# Estimates from a network trained on simulations for materials that may not exist

At the ML-r2SCAN+rVV10 with HSE06 band edges level, BaZrO$_{3}$(110) contacted by YZn(111), lattice match 2 (remark: this method failed a lab check) shows a barrier height Φ$_{Bn}$ of 0.28 eV.
According to ML-r2SCAN+D3, amorphous Te18Si7Se75 (remark: a learned potential made the glass) has a ΔE$_{f}$ of -0.02 eV/atom.
According to ML-r2SCANh, monoclinic Gd$_{2}$Te$_{4}$O$_{11}$ (C2/c) has an ε$_{s}$ of 20.4.
According to ML-r2SCAN with HSE06 band edges, a tungsten substitutional on tantalum in tetragonal lutetium tantalate (I4$_{1}$/a) (remark: further charges may be stable) has an E(0/-1) - E$_{VBM}$ of 4.66 eV.